Provenance: each value below was estimated by a machine-learned model emulating the named method, and none was calculated or measured. Some random noise has been added.

For Te substituting for Si located at the Si(001)/LaPd3 boundary (remark: an idealized interface), the surrogate r2SCAN segregation energy per atom (most stable interface position minus a position inside the semiconductor) is about -2.42 eV.
Within the surrogate r2SCAN approximation, the energy of segregation (dopant at the optimal interface site minus dopant in the semiconductor) for the Ga_Ge substitutional defect at the interface between Ca5Si3 (relaxed from COD 1525743) and Ge(001) (remark: an idealized interface) takes the value -0.8 eV.
The short answer is that the surrogate r2SCAN interfacial segregation energy (energy at the preferred interface site, taking the semiconductor interior as zero) for the B_i defect at the boundary between SiGe3(001) and a film of amorphous ZrO1.71N0.19 (remark: an idealized interface; a learned potential made the glass) is -4.1 eV.
According to surrogate r2SCAN, the interface segregation energy for interstitial vanadium at the interface of Si(110) with an overlayer of Nb2Se3 (remark: an idealized interface) equals about -1.8 eV.
The surrogate r2SCAN number for the best-site segregation energy of one Cu atom in an interstitial position sitting between the Hf5Ge3 (Mn5Si3 type) film and the Si(110) surface (remark: an idealized interface) is -1.48 eV.
The segregation energy for a substitutional Sn atom at the junction of Ru2P (relaxed from COD 9009203) and Ge(111) (remark: an idealized interface), according to surrogate r2SCAN, is about -0.5 eV.
Based on surrogate r2SCAN, the segregation energy (best interface site versus semiconductor bulk, negative values favour pile-up) for Au at an interstitial site at an interface site in the Sc (hcp)/Ge(110) stack (remark: an idealized interface) is estimated at -3.0 eV.
The segregation energy (negative when the best interface site is more stable than a site inside the semiconductor) obtained with surrogate r2SCAN for an extra F atom between lattice sites at the TiB2/Si(111) interface (remark: an idealized interface) is -1.3 eV.
Checked the surrogate r2SCAN segregation energy (energy change on moving the dopant from inside the semiconductor to its most stable interface site) for an interface between ScPt3 (relaxed from COD 1523300) and Si(111) containing an interstitial Al atom (remark: an idealized interface) and got -3.5 eV.
Turning to Se occupying one Si site sitting between the Pd2Ge film and the Si(111) surface (remark: an idealized interface), the surrogate r2SCAN solute segregation energy (energy with the dopant at its preferred interface site less that with it in the semiconductor) amounts to -1.63 eV.
As for the Ti_i defect at the interface between Ca and Si(110) (remark: an idealized interface), the interface segregation energy (lowest-energy interface site minus semiconductor bulk site) with surrogate r2SCAN comes out at -0.8 eV.
Note on the Bi-on-Ge substitution at the interface between Nb (bcc) and Ge(111) (remark: an idealized interface): dopant segregation energy with surrogate r2SCAN is -1.9 eV.
The interface segregation energy (referenced to the dopant inside the semiconductor, negative if the best interface site attracts it) obtained with surrogate r2SCAN for an extra Ta atom between lattice sites at the interface of Si(001) with an overlayer of PtSn2 (remark: an idealized interface) is -1.8 eV.
Applied to a single O interstitial located at the Si(110)/Mo3Ga boundary (remark: an idealized interface), surrogate r2SCAN gives the dopant segregation energy (best interface site relative to the semiconductor interior, negative if the interface is preferred) as -0.2 eV.
This section concerns the Fe interstitial at the interface between V3Ge (relaxed from COD 1538974) and Si(111) (remark: an idealized interface), whose interfacial segregation energy in surrogate r2SCAN is -2.5 eV.
In the case of the ZrNi2Si2/Si(001) heterointerface hosting one C atom in an interstitial position (remark: an idealized interface), the best-site segregation energy (interface minus semiconductor interior) from surrogate r2SCAN is about -1.9 eV.
In the surrogate r2SCAN description of one Ti atom in an interstitial position at the interface of Ru (hcp) on Si(111) (remark: an idealized interface), the segregation energy (final minus initial energy as the dopant leaves the semiconductor interior for the best interface site) is -2.93 eV.
